Machine-learning estimates for known or invented materials (not calculations):

* BaSc₃In in P2₁/c, no. 14, neutral missing indium atom (v_In), In-rich regime: ML-r²SCAN formation energy 2.54 eV
* crystalline TaZrN₂/HfO₂ interface: ML-r²SCAN (remark: a learned potential made the glass) unrelaxed work of separation 1.23 J/m²